# Neural-network predictions for possibly hypothetical materials (not calculations)

We ran ML-r2SCAN+rVV10 on amorphous Zr0.5Hf0.5O1.45N0.36 (remark: a learned potential made the glass) and found that its mass per unit volume is 7.68 g/cm^3.
We ran ML-r2SCAN+rVV10 on amorphous Te40In38Se22 (remark: a learned potential made the glass) and found that its mass per unit volume is 5.60 g/cm^3.
When amorphous ZrO2–SiO2–Y2O3 (51.4 mol% ZrO2, 34.3 mol% SiO2, 14.3 mol% Y2O3) is calculated with ML-r2SCAN+rVV10 (remark: a learned potential made the glass), the mass per unit volume is 4.53 g/cm^3.
When amorphous Co93Ge7 oxide is calculated with ML-r2SCAN+rVV10 (remark: a learned potential made the glass), the mass per unit volume is 5.54 g/cm^3.
We ran ML-r2SCAN+rVV10 on amorphous CaO–Bi2O3–BaO (78.4 mol% CaO, 17 mol% Bi2O3, 4.7 mol% BaO) (remark: a learned potential made the glass) and found that its mass per unit volume is 5.08 g/cm^3.
When amorphous Nb68Ti26Sb6 oxide is calculated with ML-r2SCAN+rVV10 (remark: a learned potential made the glass), the mass per unit volume is 4.29 g/cm^3.
When amorphous Te81Ag11Sn8 is calculated with ML-r2SCAN+rVV10 (remark: a learned potential made the glass), the mass per unit volume is 6.25 g/cm^3.
When amorphous Ni68B32 is calculated with ML-r²SCAN (remark: a learned potential made the glass), the mass per unit volume is 8.01 g/cm^3.
When amorphous B49Si40Zr11 oxide is calculated with ML-r2SCAN+rVV10 (remark: a learned potential made the glass), the mass per unit volume is 2.38 g/cm^3.
We ran ML-r2SCAN+rVV10 on amorphous La54Si46 oxynitride with 12% N (remark: a learned potential made the glass) and found that its mass per unit volume is 4.93 g/cm^3.
When amorphous La2O3–Nb2O5–MgO–Al2O3 (55.4 mol% La2O3, 17 mol% Nb2O5, 21.4 mol% MgO, 6.2 mol% Al2O3) is calculated with ML-r2SCAN+rVV10 (remark: a learned potential made the glass), the mass per unit volume is 5.64 g/cm^3.
When amorphous Co81N19 is calculated with ML-r²SCAN (remark: a learned potential made the glass), the mass per unit volume is 8.19 g/cm^3.